rhombohedral MgSi2C2(0001) slab [R-3m] / ML-r2SCAN / ionization potential (IP): 3.4 eV
CuVS2 [P63/mmc], (10-11) surface / ML-r2SCAN / ionization potential (IP): 5.0 eV
K5(O2)Br3 [C2/m], (100) surface / ML-r2SCAN / ionization potential (IP): 3.3 eV
rhombohedral PtPbO3(0001) slab [R-3] / ML-r2SCAN+rVV10 / ionization potential (IP): 4.5 eV
cubic LiBC4N4(110) slab [P-43m] / ML-r2SCAN+rVV10 / ionization potential (IP): 9.5 eV
monoclinic PoSb2Te4(010) slab [C2/m] / ML-r2SCAN+rVV10 / ionization potential (IP): 4.9 eV
monoclinic Ag2Mg2AlV3O12(010) slab [Cc] / ML-PBEsol / ionization potential (IP): 6.4 eV
C4H8MnN2O6 [C2/c], (100) surface / ML-r2SCAN+U / ionization potential (IP): 4.8 eV
tetragonal Tb2Si2O7(110) slab [I41/a] / ML-r2SCAN (remark: 4f levels left out) / ionization potential (IP): 6.3 eV
orthorhombic Gd3Al6AsO16(311) slab [Aea2] / ML-r2SCAN / ionization potential (IP): 6.4 eV
tetragonal LaGa3O6(112) slab [I41/acd] / ML-r2SCAN / ionization potential (IP): 6.3 eV
trigonal CaCd2As2(10-11) slab [P-3m1] / ML-r2SCAN / ionization potential (IP): 4.1 eV
triclinic KAsClF3(100) slab [P-1] / ML-r2SCAN / ionization potential (IP): 6.9 eV
cubic RaSnO3(110) slab [Pm-3m] / ML-r2SCAN+rVV10 / ionization potential (IP): 6.3 eV
rhombohedral BaSrAuN(11-20) slab [R3m] / ML-r2SCAN / ionization potential (IP): 2.7 eV
tetragonal Al2NP(001) slab [P-4m2] / ML-r2SCAN+rVV10 / ionization potential (IP): 5.4 eV
orthorhombic SrCaTi2O6(100) slab [Amm2] / ML-r2SCAN / ionization potential (IP): 5.0 eV
Ga24SiGe5O48 [P2/m], (001) surface / ML-r2SCAN / ionization potential (IP): 7.8 eV
GaMoN3 [Cc], (221) surface / ML-r2SCAN / ionization potential (IP): 5.8 eV
cubic BaMn2F6(100) slab [P213] / ML-r2SCAN+U / ionization potential (IP): 5.3 eV
monoclinic CsTlZnSiTe4(11-2) slab [C2/c] / ML-r2SCAN / ionization potential (IP): 4.8 eV
cubic Ra2Pa2O7(310) slab [Fd-3m] / ML-r2SCAN / ionization potential (IP): 3.7 eV
KLi2AcAs2 [P-3m1], (0001) surface / ML-r2SCAN / ionization potential (IP): 1.6 eV
Hf2ZrO6 [I4/m], (121) surface / ML-r2SCAN / ionization potential (IP): 7.1 eV
triclinic Rb6In2NHS5(012) slab [P1] / ML-r2SCAN+rVV10 / ionization potential (IP): 3.4 eV
tetragonal CuAl2PS2(001) slab [I-4m2] / ML-r2SCAN+rVV10 / ionization potential (IP): 5.2 eV
orthorhombic Tl2Li2ZrS4(100) slab [C222] / ML-r2SCAN+rVV10 / ionization potential (IP): 5.8 eV
monoclinic InLu3O6(010) slab [C2] / ML-r2SCAN / ionization potential (IP): 5.3 eV
orthorhombic Be2GeO4(012) slab [Pnnm] / ML-r2SCAN / ionization potential (IP): 7.4 eV
triclinic Tl2PdP4Se6S2(011) slab [P-1] / ML-r2SCAN+rVV10 / ionization potential (IP): 5.6 eV
tetragonal RbIn9As8Te2(001) slab [I-4m2] / ML-r2SCAN / ionization potential (IP): 2.1 eV
tetragonal Ca3Cu2Sc2O5Se2(211) slab [I4/mmm] / ML-r2SCAN / ionization potential (IP): 3.4 eV